SrAg4Ge2 in Cmmm, orthorhombic / ML-DFT (r2SCAN) / plasma frequency: 5.7 eV
YPdPtAl in P-3m1, trigonal / ML-DFT (r2SCAN) / plasma frequency: 4.9 eV
GdCo2Te2 in I4/mmm, tetragonal / ML-r²SCAN, from the Fermi surface / mean plasma frequency: 2.8 eV
Mg2ZnCu8PAu4 in P2, monoclinic / ML-DFT (r2SCAN) / plasma frequency: 5.0 eV
Ni13Pt8Si2B6 in Fm-3m, cubic / ML-DFT (r2SCAN) / plasma frequency: 2.9 eV
Sc5Ti5Nb2Au12 in Pc, monoclinic / ML-DFT (r2SCAN) / plasma frequency: 2.4 eV
K2Y9Nb2Fe7 in P21/m, monoclinic / ML-DFT (r2SCAN) / plasma frequency: 1.4 eV
Sr4Rh2Ag in Cm, monoclinic / ML-DFT (r2SCAN) / plasma frequency: 2.0 eV
Nb4V5Ag3B4 in P-3m1, trigonal / ML-DFT (r2SCAN) / plasma frequency: 2.5 eV
Ba2AuZn3Ga4 in P-4m2, tetragonal / ML-DFT (r2SCAN) / plasma frequency: 4.8 eV
Y3Mg2 in R-3c, rhombohedral / ML-DFT (r2SCAN) / plasma frequency: 2.1 eV
TiBi13C6S6 in C2/m / ML-DFT (r2SCAN) / plasma frequency: 2.9 eV
HfTa2Te4Se2 in P3m1, trigonal / ML-r²SCAN+rVV10 / plasma frequency: 1.8 eV
MnNb7CuSnRh2 in I-4m2, tetragonal / ML-DFT (r2SCAN) / plasma frequency: 2.8 eV
NiPdIn in P4/nmm, tetragonal / ML-DFT (r2SCAN) / plasma frequency: 5.4 eV
Ta2Ti3NbSn12 in Cm / ML-DFT (r2SCAN) / plasma frequency: 2.3 eV